{"formula": "iron cobalt silicide Fe3Co4Si", "sg": "Im-3m", "xc": "ML-r²SCAN", "unscreened plasma frequency [eV]": 5.52}
{"formula": "non-crystalline Si0.64Mg0.29Ti0.07O1.71", "xc": "ML-r²SCAN", "remark": "a learned potential made the glass", "formation energy per atom [eV per atom]": -2.93}
{"formula": "non-crystalline ZnInSnOx (Zn:In:Sn = 39:31:30)", "xc": "ML-r²SCAN", "remark": "a learned potential made the glass", "static relative permittivity ε_r": 15.2}
{"formula": "Na2TlYBr6", "sg": "R3", "case": "(0001) surface", "xc": "ML-r²SCAN+rVV10", "E_surf [J/m2]": 0.17}